These calculated values have been blurred a little, so none is exact

When B substituting for N next to a missing N atom in bulk hexagonal BN is calculated with approximate HSE06, the equilibrium binding energy at mid-gap is 1.39 eV. When a complex of germanium at a gallium site and a gallium vacancy in wurtzite GaN [P63mc] is calculated with approximate HSE06, the energy gain upon Ge_Ga(+1) + v_Ga(-1) → Ge_Ga–v_Ga(0) is 0.96 eV. When a complex of O at a S site and Ta replacing a Mo atom in 2H-MoS2 is calculated with approximate HSE06, the E_B (neutral) is 0.23 eV. When B substituting for Si immediately neighbouring In on the Si sublattice in silicon is calculated with approximate HSE06, the stabilization energy of the pair in B_Si(-1) + In_Si(0) + h⁺ → B_Si–In_Si(0) is 0.2 eV. When Ca on Hf's site next to Si on Hf's site in m-HfO2 is calculated with approximate HSE06 (remark: the host may rearrange around Ca_Hf–Si_Hf(+1); a lower state of Ca_Hf–Si_Hf(+1) may be missing; the host may rearrange around Ca_Hf(0)), the energy lowering upon pairing, Ca_Hf(0) + Si_Hf(+1) → Ca_Hf–Si_Hf(+1) is 1.18 eV. When the 1NN complex of the N-on-O substitution with one Si atom in place of a host Al atom in α-Al2O3 is calculated with approximate HSE06, the energy gain upon N_O(+2) + Si_Al(+1) → N_O–Si_Al(+3) is -0.83 eV. When one Zn atom in place of a host Al atom paired with the V_Al defect at nearest-neighbour distance in wurtzite AlN [P63mc] is calculated with approximate HSE06 (remark: Zn_Al–v_Al can rearrange into a lower defect; v_Al can rearrange into a lower defect), the binding energy (positive if they attract) (Zn_Al(-1) + v_Al(-1) → Zn_Al–v_Al(-2)) is -0.32 eV. We ran approximate HSE06 on the nearest-neighbour pair of Mg at a site normally held by Zr and Mg substituting for Zr in baddeleyite (ZrO2) (remark: the host may rearrange around Mg_Zr–Mg_Zr(0)) and found that its binding energy (positive if they attract) (between neutral defects) is 0.79 eV. When As on Ge's site next to Sb on Ge's site in diamond-cubic Ge [Fd-3m] is calculated with approximate HSE06, the binding energy of the pair in charge state 0 is 0.01 eV. When a complex of a vacancy on the Y sublattice and the Al_Y substitutional defect at nearest-neighbour separation in bixbyite Y2O3 is calculated with approximate HSE06 (remark: the host may rearrange around Al_Y–v_Y(0)), the pair binding energy at total charge 0 is 0.94 eV. When P on C's site next to interstitial H in C [Fd-3m] is calculated with approximate HSE06, the energy gain upon P_C(+1) + H_i(0) → P_C–H_i(+1) is -0.11 eV. We ran approximate HSE06 on substitutional Ti on the Si site and Sc at a site normally held by Si on neighbouring sites in 4H-SiC and found that its binding energy (attraction positive) for Sc_Si(0) + Ti_Si(0) → Sc_Si–Ti_Si(0) is 0.11 eV. We ran approximate HSE06 on Ge on Si's site next to a vacancy of N in beta-Si3N4 [P63/m] and found that its pair binding energy for a Fermi level at the conduction band's bottom is 0.51 eV. When Si in place of one Hf atom beside C in place of one O atom in HfZrO4 [Pc] (an ordered alloy) is calculated with approximate HSE06 (remark: the host may rearrange around C_O(+4)), the binding energy (Fermi level at mid-gap) is 3 eV. We ran approximate HSE06 on a boron atom occupying a silicon site beside an As_Si substitution in zinc-blende SiGe (an ordered alloy) (remark: As_Si–B_Si(0) can rearrange into a lower defect; B_Si(-1) can rearrange into a lower defect) and found that its binding energy, neutral complex from neutral partners is 1.14 eV. When an interstitial H atom and Na occupying one Ca site side by side in fluorite CaF2 is calculated with approximate HSE06, the stabilization energy of the pair in Na_Ca(0) + H_i(+1) → Na_Ca–H_i(+1) is 0.46 eV. When a complex of nitrogen replacing an oxygen atom and a vacancy on the oxygen site in rutile GeO2 is calculated with approximate HSE06, the binding energy with pair and constituents neutral is 0.77 eV. When a nearest-neighbor pair of a H atom at an interstitial site and a vacant Te site in ZnTe [F-43m] is calculated with approximate HSE06 (remark: v_Te–H_i can rearrange into a lower defect; v_Te can rearrange into a lower defect), the binding energy, neutral complex from neutral partners is 1.39 eV. When substitutional B on the Si site next to a single N atom replacing O in sinoite (Si2N2O) is calculated with approximate HSE06, the Fermi-level-dependent binding energy at the valence band's top is 1.95 eV. When S on the P site next to a Ga vacancy in zinc-blende GaP is calculated with approximate HSE06 (remark: v_Ga can rearrange into a lower defect), the binding energy (positive if they attract) (S_P(+1) + v_Ga(-1) → S_P–v_Ga(0)) is 1.17 eV.